{"compound": "hexagonal LiO (112̄0) on monoclinic La₂SiO₅ (010)", "method": "ML-r²SCAN+rVV10 with HSE06 band edges", "valence offset (film less substrate) [eV]": 0.3}